# Machine-learning estimates for known or invented materials

We ran ML-r2SCAN+rVV10 with HSE06 band edges on Si on Mg's site in MgSiSb2 [I-42d] (in the growth that favours it most) (remark: further charges may be stable) and found that its formation energy with the Fermi level at midgap is 1.6 eV.
When Br on Se's site in Ag2HgSiTe2Se2 [C2] (in the growth that favours it most) is calculated with ML-r2SCAN+rVV10 with HSE06 band edges (remark: further charges may be stable), the formation energy with the Fermi level at midgap is 0.6 eV.
We ran ML-r2SCAN with HSE06 band edges on In substituting for Cd (In_Cd) in CsCdNb3O9 [Pnma, orthorhombic] (under the most favorable growth conditions for the defect) (remark: further charges may be stable) and found that its formation energy with the Fermi level at midgap is -1.2 eV.
When Li substituting for Zn (Li_Zn) in ZnAlPSe [Pmn2_1, orthorhombic] is calculated with an ML model of the study of a defect (r2SCAN, against HSE06's band edges, with one trapped carrier's self-interaction removed) (remark: further charges may be stable), the ΔEf of the defect at midgap under optimal growth conditions for its formation is 0.3 eV.
We ran an ML model of the study of a defect (r2SCAN+rVV10, against HSE06's band edges) on interstitial H in Ba3In2P4 [Pca21] (remark: further charges may be stable) and found that its ΔEf of the defect at midgap under optimal growth conditions for its formation is 0.9 eV.
We ran ML-r2SCAN+rVV10 with HSE06 band edges on Pd substituting for Mg (Pd_Mg) in Cu2MgSiTe4 [I-42m, tetragonal] (under the most favorable growth conditions for the defect) (remark: further charges may be stable) and found that its formation energy with the Fermi level at midgap is 0.9 eV.
We ran ML-r2SCAN with HSE06 band edges on Ba on Rb's site in Rb5Y2Si4O13F [P21/m] (in the growth that favours it most) (remark: further charges may be stable) and found that its formation energy with the Fermi level at midgap is -0.5 eV.
When Er substituting for Ga (Er_Ga) in Ga2V4S7 [C2/m, monoclinic] (under the most favorable growth conditions for the defect) is calculated with ML-r2SCAN+rVV10 with HSE06 band edges (remark: further charges may be stable), the formation energy with the Fermi level at midgap is 1.7 eV.
When Cr substituting for Mg (Cr_Mg) in MgSc2S4 [Cmmm, orthorhombic] (under the most favorable growth conditions for the defect) is calculated with ML-r2SCAN+rVV10 with HSE06 band edges (remark: further charges may be stable), the formation energy with the Fermi level at midgap is -0.1 eV.
We ran ML-r2SCAN with HSE06 band edges on a H interstitial (H_i) in LiB13C2 [Imma, orthorhombic] (under the most favorable growth conditions for the defect) (remark: further charges may be stable) and found that its formation energy with the Fermi level at midgap is 1.7 eV.
We ran ML-r2SCAN with HSE06 band edges on Mg substituting for Ba (Mg_Ba) in melilite-type Ba2ZnGe2O7 (under the most favorable growth conditions for the defect) (remark: further charges may be stable) and found that its formation energy with the Fermi level at midgap is 1.6 eV.
We ran ML-r2SCAN+rVV10 with HSE06 band edges on Ba vacancy in Ba2GeS2Se2 [P21/m] (in the growth that favours it most) (remark: further charges may be stable) and found that its formation energy with the Fermi level at midgap is 0.6 eV.
When the Ge self-interstitial (Ge_i) in Ba3GeSe5 [Pnma, orthorhombic] (under the most favorable growth conditions for the defect) is calculated with ML-r2SCAN+rVV10 with HSE06 band edges (remark: further charges may be stable), the formation energy with the Fermi level at midgap is 2.0 eV.
When Ba vacancy in Ba2SiO4 [P21/c] (in the growth that favours it most) is calculated with ML-r2SCAN with HSE06 band edges (remark: further charges may be stable), the formation energy with the Fermi level at midgap is -0.8 eV.
We ran ML-r2SCAN with HSE06 band edges on a H interstitial (H_i) in Fe2TiSi [Fm-3m, cubic] (under the most favorable growth conditions for the defect) (remark: further charges may be stable) and found that its formation energy with the Fermi level at midgap is 2.2 eV.
We ran ML-r2SCAN with HSE06 band edges on Rh substituting for Zn (Rh_Zn) in Mg3ZnS4 [P-43m, cubic] (under the most favorable growth conditions for the defect) (remark: further charges may be stable) and found that its formation energy with the Fermi level at midgap is 1.7 eV.
We ran ML-r2SCAN with HSE06 band edges on a vacant Cd site (Va_Cd) in Ag2CdSiSe2Te2 [C2, monoclinic] (under the most favorable growth conditions for the defect) (remark: further charges may be stable) and found that its formation energy with the Fermi level at midgap is 0.6 eV.
When F on S's site in IrSiS [P21/c] (in the growth that favours it most) is calculated with ML-r2SCAN with HSE06 band edges (remark: further charges may be stable), the formation energy with the Fermi level at midgap is 2.3 eV.
When a Sc interstitial (Sc_i) in BaSr2MgSi2O8 [P-3m1, trigonal] (under the most favorable growth conditions for the defect) is calculated with ML-r2SCAN with HSE06 band edges (remark: further charges may be stable), the formation energy with the Fermi level at midgap is 3.1 eV.
We ran ML-r2SCAN with HSE06 band edges on O vacancy in C14H10O4S2 [C2/c] (in the growth that favours it most) (remark: further charges may be stable) and found that its formation energy with the Fermi level at midgap is 0.8 eV.
When Mg substituting for Cu (Mg_Cu) in Cu6SnWSe8 [F-43m, cubic] (under the most favorable growth conditions for the defect) is calculated with ML-r2SCAN with HSE06 band edges (remark: further charges may be stable), the formation energy with the Fermi level at midgap is 0.7 eV.
When Li substituting for Zn (Li_Zn) in ZnGaAlO4 [Imma, orthorhombic] is calculated with an ML model of the study of a defect (r2SCAN, against HSE06's band edges) (remark: further charges may be stable), the ΔEf of the defect at midgap under optimal growth conditions for its formation is 0.5 eV.
We ran ML-r2SCAN with HSE06 band edges on a vacant O site (Va_O) in KBaYGe2O7 [P2_1/c, monoclinic] (under the most favorable growth conditions for the defect) (remark: further charges may be stable) and found that its formation energy with the Fermi level at midgap is 0.6 eV.
We ran ML-r2SCAN with HSE06 band edges on a vacant Li site (Va_Li) in LiTaO2 [R3m, rhombohedral] (under the most favorable growth conditions for the defect) (remark: further charges may be stable) and found that its formation energy with the Fermi level at midgap is -0.6 eV.